formula; symmetry; case; functional; remark; result
amorphous 63.9SnO2–18.3Al2O3–17.8GeO2 (mol%); -; -; ML-r²SCAN+rVV10; a learned potential made the glass; elastic modulus 132 GPa
Ta5O2; I4/mmm; -; ML-PBEsol+SOC; -; electron-phonon resistivity at 300 K 33.5 uOhm cm
rubidium yttrium fluoride (RbYF4); No. 63; (001) face; an ML model of the study of adsorption in HSE06+D4 (starting from r²SCAN's structures); -; energy change on hydrogen adsorption using the HSE06 hybrid functional with Grimme's D4 dispersion 1.68 eV
zirconium fluoride (ZrF3); No. 65; -; ML-HSE; -; ion-clamped dielectric constant 2.88
interface of In0.375Al0.375Ga0.25As0.6875P0.3125 with In0.8125Al0.1875P, strained to In0.125Al0.875As (001); -; -; ML-HSE06+SOC; this method failed a lab check; band offset VBM(first layer) − VBM(second layer) 0.23 eV
Bi-Pd-Pt compound Bi9Pd2Pt4; No. 42; -; ML-r²SCAN; -; electron-phonon resistivity at 300 K 42.6 uOhm cm
Be19SiS19; No. 143; migration of the silicon interstitial, ion charge: 1, path: the easiest; ML-HSE06 on a learned potential's paths; -; migration barrier 1.04 eV
Hf2ReB2; P4/mbm; (211) surface; ML-r²SCAN; -; γ_surf 3.26 J m⁻²